Estimates, from a fitted model

For each compound: ML-estimated heat of formation [eV/atom]; ML-estimated melting point T_m [K]; ML-estimated heat conductivity [W/m·K]; ML-estimated Debye temperature [kelvins]; ML-estimated shear modulus G [GPa]
La2NiPdS6: -1.44 1412 1.76 294 31
Tm<sub>2</sub>Sc (I4/mmm, no. 139): -0.10 1624 11.1 214 30
copper(I) fluoride: -1.20 867 2.26 233 14
RuO<sub>0.096</sub>S<sub>1.824</sub>: -0.70 1796 14.2 530 130
K<sub>3</sub>Re<sub>9</sub>As<sub>13</sub>: -0.17 1607 7.1 244 42
Y<sub>5</sub>P<sub>3</sub>: -1.45 2232 4.83 332 42
niobium diphosphide: -0.77 1929 17.0 601 120
Sr2NbRhO6: -2.71 2318 3.27 449 77
Ag<sub>4</sub>AlW<sub>2</sub>Se<sub>8</sub>N: -0.35 996 0.54 153 12
Co(HS)<sub>2</sub> (P-3m1, no. 164): -0.34 805 4.60 282 17
VSiS4: -0.84 1165 2.52 310 20
Sr2Te2O7: -2.12 1557 1.90 352 38
Co3Si2: -0.44 1535 19.1 538 90